Estimates for ideal, clean interfaces

Crystal, Theory, Interfacial work of separation [J/m²]
SrPd5(10-10)/V3B2(110) junction, ML-estimated r2SCAN+rVV10, 4.85